About these data: all values are estimated by a machine-learned model of the named method and are neither calculated nor measured. Some random noise has been added.

Density functional theory with ML-estimated r2SCAN puts the interfacial work of separation for a layer of Sb(0001) on a substrate of Re-ended ReB2(0001) (rhenium diboride structure) with 3.4 atoms/nm² of N sandwiched between them (remark: not checked against measurements) at about 1.1 J/m².
The work of separation (relaxed, with the impurity staying on whichever surface gives the lower energy) that ML-estimated r2SCAN+rVV10 assigns to the Pd(001)/Y2SiO5(-111) (X2 oxyorthosilicate structure) stack with Mn at a coverage of 1.11 ML between the layers (remark: this method failed a lab check: a work of adhesion's change between two substrates) is about 2.0 J/m2.
For the Sb(0001)/Mo-ended cubic perovskite-type SrMoO3(001) junction incorporating 2.4 atoms of O per square nanometre (remark: this method has passed no lab check, and failed one on pairs that react), we find the ML-estimated r2SCAN+rVV10 separation energy per unit area (after relaxation, impurity kept on the side that minimizes the energy) to be about 0.9 J/m².
The short answer is that the ML-estimated r2SCAN relaxed work of separation for the Al(111)/B-ended aluminium diboride-type VB2(0001) stack with 11.4 atoms/nm² of S between the layers (remark: not checked against measurements) is 0.1 J/m².
Estimated relaxed film-substrate work of separation for the Re(0001)/ZrO2(-111) (baddeleyite structure) boundary decorated with C at 2/3 monolayer coverage (remark: not checked against measurements) (ML-estimated r2SCAN): 0.9 J/m².
